A fitted model's guesses for real and hypothetical materials (not calculations)

When the (010) surface plane of orthorhombic Cr₂CoB₂ (chromium cobalt boride) (Pnnm, No. 58) is calculated with ML-r2SCAN, the WF is 4.56 eV.
When monoclinic CoAl₄B₂O₁₀ (P2₁/c, No. 14) is calculated with ML-r²SCAN+U (remark: without LO-TO splitting), the highest phonon wavenumber at q = 0 (without LO–TO splitting) is 1085 cm⁻¹.
We ran ML-r²SCAN with HSE06 band edges on NbGa₃/ZnO(10-10) (remark: this method failed a lab check) and found that its electron Schottky barrier is -0.16 eV.
We ran ML-HSE06 + SOC on the interface of InGaP (In content 56.25%) with Al₀.₁₂₅Ga₀.₈₇₅As₀.₄₃₇₅P₀.₅₆₂₅ on a (110) InSb substrate (remark: this method failed a lab check) and found that its CBO (Al₀.₁₂₅Ga₀.₈₇₅As₀.₄₃₇₅P₀.₅₆₂₅ relative to In₀.₅₆₂₅Ga₀.₄₃₇₅P) is -0.02 eV.
We ran ML-r2SCAN on the (211) surface plane of tetragonal Pd₃Tl intermetallic (I4/mmm, No. 139) and found that its specific surface energy is 1.29 J/m2.
When the (101) surface of Mg3SiO5 (I4/mcm) is calculated with ML-r2SCAN, the ionization potential (IP) is 6.10 eV.
When an interstitial H atom (Hᵢ) in orthorhombic In₂AlN₃ (indium aluminum nitride) (Cmc2₁, No. 36) is calculated with ML-HSE06 (remark: further charges may be stable), the (+1/0) charge transition level above the VBM is 2.06 eV.
We ran ML-r2SCAN on a neutral Cd vacancy in Hf6Cd7Zn16 (Fm-3m) (Cd-rich) and found that its ΔEf is 0.56 eV.
When N on S's site in AgAlP2S6 (Fdd2) (in the growth that favours it most) is calculated with ML-r²SCAN with HSE06 band edges (remark: further charges may be stable), the formation energy (EF = Eg/2) is 1.44 eV.
We ran ML-r²SCAN with HSE06 band edges on a vanadium-for-Sb substitution in monoclinic AgGeSbO₅ (C2/c, No. 15) (remark: further charges may be stable) and found that its (0/−1) charge transition level above the VBM is 1.62 eV.
We ran ML-r²SCAN+rVV10 on Co(0001) on V-ended V3Si(001) (A15 structure) (remark: this method failed a lab check) and found that its reversible work per unit area to separate the interface into two free surfaces is 4.34 J/m2.
When nitrogen in platinum at 450 K is calculated with ML-r2SCAN, the Gibbs free energy of grain boundary segregation is -0.43 eV.
When orthorhombic FeSb₃Si₂ (Pbcn, No. 60) is calculated with ML-PBEsol, the intrinsic resistivity at 300 K is 65 μΩ·cm.
When the (100) surface plane of tetragonal Zn₂HfO₄ (zinc hafnium oxide) (P4₃22, No. 95) (from the bulk band edges) is calculated with ML-r2SCAN, the ionization potential (IP) is 6.25 eV.
When zinc hafnium gallium tin oxide glass (Hf/(Zn+Hf+Ga+Sn) = 0.31, Ga/(Zn+Hf+Ga+Sn) = 0.15, Sn/(Zn+Hf+Ga+Sn) = 0.12) is calculated with ML-r²SCAN+rVV10 (remark: a learned potential made the glass), the ΔEf is -2.44 eV atom⁻¹.
When Be vacancy in ZnBe3Te4 (P-43m) is calculated with ML-HSE06 (remark: further charges may be stable), the (0/−1) charge transition level above the VBM is 0.28 eV.